Ir$_{4}$Ge (space group Cmmm), (110) surface plane
functional: ML-r2SCAN
direction-averaged surface stress (tensile positive): 2.5 N/m

CaS (space group R3m), (11$\bar{2}$0) surface plane
functional: ML-r2SCAN
direction-averaged surface stress (tensile positive): 0.5 N/m

K$_{4}$SnSb$_{2}$F$_{14}$ (space group P$\bar{1}$), (100) surface plane
functional: ML-r2SCAN
direction-averaged surface stress (tensile positive): 0.1 N/m

BeSiAsP (space group I2$_{1}$2$_{1}$2$_{1}$), (010) surface plane
functional: ML-r2SCAN
direction-averaged surface stress (tensile positive): 1.2 N/m

K$_{3}$BiSe$_{3}$ (space group P2$_{1}$3), (100) surface plane
functional: ML-r²SCAN+rVV10
direction-averaged surface stress (tensile positive): 0.1 N/m

Pb3Ni2Si3 (space group Cmcm), (150) surface
functional: ML-r2SCAN
direction-averaged surface stress (tensile positive): 0.7 N/m

RbTi2H2F11 (space group P-1), (001) surface
functional: ML-r2SCAN
direction-averaged surface stress (tensile positive): 0.1 N/m

IrPd$_{8}$ (space group I4/mmm), (112) surface plane
functional: ML-r2SCAN
direction-averaged surface stress (tensile positive): 2.4 N/m